Estimates, from a fitted model

For each compound: ML-estimated shear modulus [gigapascals]; ML-estimated formation enthalpy [eV/atom]; ML-estimated maximum zone-centre phonon frequency [cm⁻¹]; ML-estimated Debye temperature [kelvin]
Pd2Si0.49Sn0.3Pb0.2Bi0.01 45 -0.58 326 240
Fe0.68Ni0.32 55 -0.01 293 390
MoO 100 -1.40 431 490
AlC4Nb6Si 130 -0.64 664 550
CGe 160 0.12 772 740
CaH3Li 52 -0.59 1117 750
TmZn0.5Pd0.5 24 -0.70 160 190
Pd2Si0.44Sn0.528Pb0.022Bi0.01 46 -0.62 315 250
Fe2.925Ca0.0761Cu0.0049Mg0.069Al1.9Si3O12 90 -2.76 1013 710
V2.15Ru0.05Ir4.95Si2 110 -0.57 387 320
Ba7Mo3O20Ti2 46 -2.96 872 350
OSbSr 25 -2.00 497 240
CrO8Pb2Zn3 24 -1.60 869 270
Co4In9Sm11 (space group Cmmm, No. 65) 32 -0.51 194 230
CaKF3 28 -3.74 376 420
B5Eu2 (space group C2/c, No. 15) 75 -0.51 916 440